These calculated values have been blurred a little, so none is exact

| compound | symmetry | case | method | remark | result |
|---|---|---|---|---|---|
| monoclinic HfO2 | - | In_Hf-Nb_Hf pair | approximate HSE06 | - | binding energy of the complex formed via In_Hf(-1) + Nb_Hf(+1) → In_Hf–Nb_Hf(0) 0.43 eV |
| GaN | P63mc | Fe(i)(+1), wurtzite, unpaired electrons: 3 | approximate r2SCAN | - | migration barrier (within the (0 0 1) plane) 1.15 eV |
| InGaAs2 | P-4m2 | Sn migration by the interstitial mechanism, ordered zinc-blende, charge +2 | approximate r2SCAN | In r2SCAN a form with the displaced host atom further from the guest, or the host further rearranged, lies up to 0.1 eV below the lowest compact form | hopping barrier for long-range diffusion (within the (0 0 1) plane) 0.98 eV |
| 4H-SiC | - | B_Si-C_Si pair | approximate HSE06 | - | charge-neutral pair binding energy 0.65 eV |
| zinc-blende CdTe | - | mobile interstitial Ta, q = +2, unpaired electrons: 3 | approximate r2SCAN | The search reached its limit of time before it had tried every likely hop, so a lower path is likelier than usual; If the spin changes on the way, to 1 unpaired electrons, the barrier in r2SCAN could be as low as 0.87 eV | rate-limiting migration barrier (in all three dimensions) 1.17 eV |
| alpha-Al2O3 | R-3c | Ga at a site normally held by Al and C on the O sublattice on neighbouring sites | approximate HSE06 | - | neutral binding energy 0.36 eV |
| AlN | P63mc | germanium migration by the interstitial mechanism, wurtzite, charge +4 | approximate HSE06 | In r2SCAN a form with the displaced host atom further from the guest, or the host further rearranged, lies up to 0.5 eV below the lowest compact form | migration enthalpy (within the (0 0 1) plane) 2.56 eV |
| diamond cubic Si | Fd-3m | nearest-neighbour configuration of a single Ge atom replacing Si and Al on the Si sublattice | approximate HSE06 | - | equilibrium binding energy at the conduction band's bottom 0.15 eV |
| HfZrO4 | Pc | single F atom replacing O and substitutional C on the O site on neighbouring sites, an ordered alloy | approximate HSE06 | - | binding energy of the pair in charge state -1 0.33 eV |
| α-quartz SiO2 | P3221 | first-neighbour pair formed by a vacancy on the Si sublattice and the Ge_Si substitutional defect | approximate HSE06 | Ge_Si–v_Si can rearrange into a lower defect | binding energy of the 0 complex 0.44 eV |
| zinc-blende GaAs | - | Te_As-V_As complex | approximate HSE06 | the host may rearrange around Te_As–v_As(0); Te_As–v_As can rearrange into a lower defect; v_As can rearrange into a lower defect | binding energy (positive if they attract) (Te_As(+1) + v_As(-1) → Te_As–v_As(0)) 0.42 eV |
| β-Ga2O3 | - | Fe_Ga substitution paired with Hf in place of one Ga atom | approximate HSE06 | - | complex binding energy for total charge +1 0.21 eV |
| cubic BAs | F-43m | nearest-neighbor pair of a Si_B substitution and an As atom occupying a B site | approximate HSE06 | - | pair binding energy at total charge +1 -0.2 eV |
| CaF2 | Fm-3m | interstitial Na atoms, q = +1, fluorite-type | approximate r2SCAN | - | hopping barrier for long-range diffusion (in all three dimensions) 2.6 eV |
| C | Fd-3m | 1NN complex of Be occupying one C site with B occupying one C site | approximate HSE06 | - | binding energy (positive if they attract) (B_C(-1) + Be_C(0) → B_C–Be_C(-1)) 1.07 eV |
| BN | - | Pt on interstitial sites [0], hexagonal | approximate r2SCAN | - | migration energy (within the (0 0 1) plane) 0.43 eV |